Properties predicted by machine learning (not simulated directly)

1. Ba1 O4 Tb2 (Pnma, #62): ML-DFT-HSE06 electronic dielectric constant 3.8
2. Cs1 Ge1 O2 Rb1 S1 (C2/m, #12): ML-DFT-r2SCAN electronic dielectric constant 2.9
3. Ca1 Cl6 Pb1 (P6<sub>3</sub>/m, #176): ML-DFT-HSE06 electronic dielectric constant 3.2
4. Cd1 S7 Ti3 (Cc, #9): ML-DFT-HSE06 electronic dielectric constant 10
5. Mo1 O6 Ra2 Sr1 (Pnna, #52): ML-DFT-HSE06 electronic dielectric constant 4.2
6. Li2ZnTiO4 (P2/m): ML-DFT-HSE06 electronic dielectric constant 4.2
7. B4 Ba1 Ni1 Se8 (Cm, #8): ML-r2SCAN+rVV10 and PBEsol+U electronic dielectric constant 8
8. La1 N2 O2 Sm1 Ti1 (C2/m, #12): ML-DFT-r2SCAN electronic dielectric constant 7.4
9. H9 K1 Mn1 Na1 (Pnma, #62): ML-DFT-r2SCAN electronic dielectric constant 2.9
10. Ba2 S3 (I4<sub>1</sub>md, #109): ML-DFT-r2SCAN electronic dielectric constant 4.8
11. Sc2Si2O7 (P21/c): ML-DFT-r2SCAN electronic dielectric constant 3.3
12. Ca1 Se1 (Fm-3m, #225): ML-r2SCAN and r2SCAN+rVV10 electronic dielectric constant 5.1
13. Pt2 Se6 Sr2 (P2<sub>1</sub>/c, #14): ML-DFT-HSE06 electronic dielectric constant 10
14. Ge1 Mg2 O4 (R-3, #148): ML-DFT-r2SCAN electronic dielectric constant 2.7
15. Ba1 C2 O6 Ra1 (Pmc2<sub>1</sub>, #26): ML-DFT-HSE06 electronic dielectric constant 2.7
16. Bi2 Cs1 Na1 Pd1 (Cmcm, #63): ML-DFT-HSE06 electronic dielectric constant 12
17. AlIn4SbP4 (F-43m): ML-HSE06, on the structure from r2SCAN+rVV10 ε<sub>∞</sub> (HSE06) 10
18. Ba1 O5 Si1 Sr2 (I4/mcm, #140): ML-DFT-HSE06 electronic dielectric constant 3.3
19. BaMnAs3O8 (R-3m): ML-r2SCAN+U and HSE06 electronic dielectric constant 3.2
20. Al1 Ga1 Mn2 Si2 (P4mm, #99): ML-HSEsol electronic dielectric constant 18
21. VO(PO4) (Cmcm): ML-DFT-HSE06 electronic dielectric constant 3.9
22. Ca2 Cr1 Mn1 O6 (P-1, #2): ML-r2SCAN+U and HSE06 electronic dielectric constant 6.9
23. B5 La3 Mg3 O15 (P6<sub>3</sub>mc, #186): ML-DFT-r2SCAN electronic dielectric constant 3.4
24. In1 Li6 N3 (C2/m, #12): ML-DFT-r2SCAN clamped-ion permittivity ε<sub>∞</sub> computed with the r2SCAN functional 5.2
25. Br2 Ca1 F2 Sr1 (P4mm, #99): ML-DFT-HSE06 electronic dielectric constant 3.0
26. Ca6 Co1 O7 (R-3, #148): ML-DFT-HSE06 electronic dielectric constant 3.5
27. Ca2Y2Sc2ZrTiO12 (Pc): ML-DFT-r2SCAN electronic dielectric constant 4.5
28. Br1 I1 Li12 S10 Sb2 (Cc, #9): ML-DFT-HSE06 electronic dielectric constant 3.7
29. Br13 Cs12 F13 K12 (P2/m, #10): ML-DFT-r2SCAN clamped-ion permittivity ε<sub>∞</sub> computed with the r2SCAN functional 2.4
30. Ba1 N2 Si1 (R3, #146): ML-DFT-HSE06 electronic dielectric constant 4.8
31. C<sub>13</sub>H<sub>16</sub>N<sub>4</sub>OS (P-1, #2): ML-DFT-r2SCAN clamped-ion permittivity ε<sub>∞</sub> computed with the r2SCAN functional 3.0
32. Nb3 O8 Rb1 (Ia-3, #206): ML-DFT-HSE06 electronic dielectric constant 4.3